# Surrogate-model predictions for real and hypothetical materials (not calculations)

| Formula | Theory | Remark | Result |
|---|---|---|---|
| Na0.5Ag0.5NbO3/SrSnO3 on KNbO3(001) | an ML model of a dielectric-dependent hybrid + spin-orbit coupling | this method failed a lab check | conduction-band edge of SrSnO3 above that of Na0.5Ag0.5NbO3 0.68 eV |
| junction between LaAl0.25In0.75O3 and CaHfO3, (001) orientation, at the in-plane lattice constant of Ba0.5Sr0.5TiO3 | an ML model of a dielectric-dependent hybrid + spin-orbit coupling | this method failed a lab check | conduction-band edge of CaHfO3 above that of LaAl0.25In0.75O3 0.66 eV |
| junction between β-In0.25Ga1.75O3 and β-Al1.25In0.25Ga0.5O3, (001) orientation, at the in-plane lattice constant of β-Al0.5Ga1.5O3 | an ML model of a dielectric-dependent hybrid + spin-orbit coupling | this method failed a lab check | conduction-band edge of β-Al1.25In0.25Ga0.5O3 above that of β-In0.25Ga1.75O3 0.84 eV |
| junction between β-In0.5Ga1.5O3 and β-In0.25Ga1.75O3, (−201) orientation, at the in-plane lattice constant of β-Al0.25Ga1.75O3 | an ML model of a dielectric-dependent hybrid + spin-orbit coupling | this method failed a lab check | conduction-band edge of β-In0.25Ga1.75O3 above that of β-In0.5Ga1.5O3 0.14 eV |
| junction between LaInO3 and LaAl0.5Y0.5O3, (001) orientation, at the in-plane lattice constant of Sr0.5Pb0.5ZrO3 | an ML model of a dielectric-dependent hybrid + spin-orbit coupling | this method failed a lab check | conduction-band edge of LaAl0.5Y0.5O3 above that of LaInO3 1.59 eV |
| junction between β-Al1.25In0.25Ga0.5O3 and β-Al0.75In0.25GaO3, (010) orientation, at the in-plane lattice constant of β-Ga2O3 | an ML model of a dielectric-dependent hybrid + spin-orbit coupling | this method failed a lab check | conduction-band edge of β-Al0.75In0.25GaO3 above that of β-Al1.25In0.25Ga0.5O3 -0.23 eV |
| junction between β-In0.5Ga1.5O3 and β-Al0.75In0.25GaO3, (010) orientation, at the in-plane lattice constant of β-Lu2Te3 | an ML model of a dielectric-dependent hybrid + spin-orbit coupling | this method failed a lab check | conduction-band edge of β-Al0.75In0.25GaO3 above that of β-In0.5Ga1.5O3 0.80 eV |
| β-Al0.75In0.5Ga0.75O3/β-AlIn0.25Ga0.75O3 on β-Al0.25In0.5Ga1.25O3(010) | an ML model of a dielectric-dependent hybrid + spin-orbit coupling | this method failed a lab check | conduction-band edge of β-AlIn0.25Ga0.75O3 above that of β-Al0.75In0.5Ga0.75O3 0.53 eV |
| junction between β-Al0.75In0.25GaO3 and β-Al0.5In0.25Ga1.25O3, (010) orientation, at the in-plane lattice constant of β-Al0.25Ga1.75O3 | an ML model of a dielectric-dependent hybrid + spin-orbit coupling | this method failed a lab check | conduction-band edge of β-Al0.5In0.25Ga1.25O3 above that of β-Al0.75In0.25GaO3 -0.29 eV |
| junction between β-AlIn0.25Ga0.75O3 and β-Al0.25In0.25Ga1.5O3, (010) orientation, at the in-plane lattice constant of β-Al0.75In0.25GaO3 | an ML model of a dielectric-dependent hybrid + spin-orbit coupling | this method failed a lab check | conduction-band edge of β-Al0.25In0.25Ga1.5O3 above that of β-AlIn0.25Ga0.75O3 -0.63 eV |
| junction between AgTaO3 and K0.5Na0.5SbO3, (001) orientation, at the in-plane lattice constant of Ba0.5Ca0.5Zr0.5Hf0.5O3 | an ML model of a dielectric-dependent hybrid + spin-orbit coupling | this method failed a lab check | conduction-band edge of K0.5Na0.5SbO3 above that of AgTaO3 -2.13 eV |
| junction between K0.5Na0.5Ta0.25Nb0.75O3 and K0.5Ag0.5Ta0.25Sb0.75O3, (001) orientation, at the in-plane lattice constant of BiAl0.25Sc0.75O3 | an ML model of a dielectric-dependent hybrid + spin-orbit coupling | this method failed a lab check | conduction-band edge of K0.5Ag0.5Ta0.25Sb0.75O3 above that of K0.5Na0.5Ta0.25Nb0.75O3 -0.34 eV |
| junction between KSbO3 and BiGaO3, (001) orientation, at the in-plane lattice constant of Ba0.5Sr0.5Sn0.25Ge0.75O3 | an ML model of a dielectric-dependent hybrid + spin-orbit coupling | this method failed a lab check | conduction-band edge of BiGaO3 above that of KSbO3 2.89 eV |
| β-Al1.5Ga0.5O3/β-Ga2O3 on β-In0.25Ga1.75O3(010) | an ML model of a dielectric-dependent hybrid + spin-orbit coupling | this method failed a lab check | conduction-band edge of β-Ga2O3 above that of β-Al1.5Ga0.5O3 -1.40 eV |
| junction between LaScO3 and SrZr0.75Hf0.25O3, (001) orientation, at the in-plane lattice constant of K0.5Na0.5NbO3 | an ML model of a dielectric-dependent hybrid + spin-orbit coupling | this method failed a lab check | conduction-band edge of SrZr0.75Hf0.25O3 above that of LaScO3 -0.82 eV |
| junction between La0.5Bi0.5ScO3 and LaAl0.5Sc0.5O3, (001) orientation, at the in-plane lattice constant of Ba0.5Sr0.5Hf0.25Sn0.75O3 | an ML model of a dielectric-dependent hybrid + spin-orbit coupling | this method failed a lab check | conduction-band edge of LaAl0.5Sc0.5O3 above that of La0.5Bi0.5ScO3 1.56 eV |